Surrogate-model predictions

{"formula": "hexagonal NbN(10-10) on a cubic LaH2(110) substrate", "xc": "ML-r2SCAN+rVV10", "work of separation W_sep [J m-2]": 1.93}
{"formula": "fcc Cu(110) on a trigonal MgI2(0001) substrate", "xc": "ML-r2SCAN+rVV10", "remark": "this method failed a lab check: work of separation", "work of separation W_sep [J m-2]": 0.41}
{"formula": "cubic LaN(100) on a kesterite-type Cu2ZnSnS4(001) substrate", "xc": "ML-r2SCAN+rVV10", "work of separation W_sep [J m-2]": 1.63}
{"formula": "Cr(110)/WB(110) (α-MoB type) interface", "xc": "ML-r2SCAN+rVV10", "remark": "this method has passed no lab check, and failed one on pairs that react", "work of separation W_sep [J m-2]": 3.92}
{"formula": "orthorhombic Ni3B(001) on a hexagonal Sr(10-11) substrate", "xc": "ML-r2SCAN+rVV10", "work of separation W_sep [J m-2]": 2.82}
{"formula": "pyrite-type PdAs2(110) on a NaCl-type TbAs(100) substrate", "xc": "ML-r2SCAN+rVV10", "work of separation W_sep [J m-2]": 1.07}
{"formula": "I4/mcm Ta5Si3(101) on Imm2 Cu2SnTe3(121)", "xc": "ML-r2SCAN+rVV10", "work of separation W_sep [J m-2]": 2.61}
{"formula": "hexagonal ZnS(0001)B on a rhombohedral TlSbTe2(0001) substrate", "xc": "ML-r2SCAN+rVV10", "work of separation W_sep [J m-2]": 0.26}
{"formula": "tetragonal Pt2Si(101) on a cubic ZrMo2(110) substrate", "xc": "ML-r2SCAN+rVV10", "work of separation W_sep [J m-2]": 4.22}
{"formula": "face-centered cubic Th(100) on an orthorhombic PbO(100) substrate", "xc": "ML-r2SCAN+rVV10", "remark": "this method failed a lab check: work of separation", "work of separation W_sep [J m-2]": 0.91}
{"formula": "hexagonal NbB2(11-20) on a monoclinic Ga2O3(100) substrate", "xc": "ML-r2SCAN+rVV10", "remark": "this method failed a lab check: work of separation", "work of separation W_sep [J m-2]": 0.98}
{"formula": "rock-salt NbN(100) on a hexagonal ScB2(10-11) substrate", "xc": "ML-r2SCAN+rVV10", "work of separation W_sep [J m-2]": 2.45}
{"formula": "Ni(111)/YTaO4(010) (M′-fergusonite type) interface", "xc": "ML-r2SCAN+rVV10", "remark": "this method failed a lab check: a work of adhesion's change between two substrates", "work of separation W_sep [J m-2]": 1.04}
{"formula": "I4/mcm CuAl2(101) on R-3m Ti5Al2C3(0001)", "xc": "ML-r2SCAN+rVV10", "work of separation W_sep [J m-2]": 3.58}
{"formula": "P-3m1 Mg3Sb2(10-11) on P-3m1 CaZn2P2(0001)", "xc": "ML-r2SCAN+rVV10", "work of separation W_sep [J m-2]": 0.65}
{"formula": "tetragonal TiH2(101) on a hexagonal YCu5(10-10) substrate", "xc": "ML-r2SCAN+rVV10", "work of separation W_sep [J m-2]": 1.93}
{"formula": "cubic YZn(100) on an orthorhombic PdGe(101) substrate", "xc": "ML-r2SCAN+rVV10", "work of separation W_sep [J m-2]": 3.13}
{"formula": "cubic BaO(100) on an orthorhombic As2O5(100) substrate", "xc": "ML-r2SCAN+rVV10", "work of separation W_sep [J m-2]": 1.49}
{"formula": "cubic Ca(100) on a cubic KCl(100) substrate", "xc": "ML-r2SCAN+rVV10", "remark": "this method failed a lab check: work of separation", "work of separation W_sep [J m-2]": 0.16}
{"formula": "orthorhombic MoGe2(101) on a t-ZrO2(001) substrate", "xc": "ML-r2SCAN+rVV10", "remark": "this method failed a lab check: work of separation", "work of separation W_sep [J m-2]": 1.21}
{"formula": "I41/a CaZnF4(112) on P-3m1 MgBr2(0001)", "xc": "ML-r2SCAN+rVV10", "work of separation W_sep [J m-2]": 0.26}
{"formula": "Cr(110) on Si-ended Mo5Si3(110) (W5Si3 structure)", "xc": "ML-r2SCAN+rVV10", "remark": "this method has passed no lab check, and failed one on pairs that react", "work of separation W_sep [J m-2]": 3.86}
{"formula": "I4/mcm Co2B(101) on P63/mcm Hf5Al3N(10-11)", "xc": "ML-r2SCAN+rVV10", "work of separation W_sep [J m-2]": 4.12}
{"formula": "cubic CuCl(110) on a monoclinic NiWO4(120) substrate", "xc": "ML-r2SCAN+rVV10", "work of separation W_sep [J m-2]": 0.42}